Crystal; Symmetry; Case; Functional; Remark; Result
Pd(111)/Al2O3(100) (β-gallia type) interface; -; -; ML-r2SCAN+rVV10 with HSE06 band edges; -; φBn 3.27 eV
Zr5Ge3 on GaSb(001); -; -; ML-r2SCAN meta-GGA; -; specific interfacial energy 0.43 J/m²
Cd2Si2AsP3; C2; F interstitial defect (F_i), at the chemical potential limit most favorable to the defect; ML-r2SCAN with HSE06 band edges; further charges may be stable; defect formation energy at mid-gap 1.50 eV
(110) Ta5GaSn2 surface; I4/mcm; -; ML-r2SCAN meta-GGA; -; vacuum work function 4.44 eV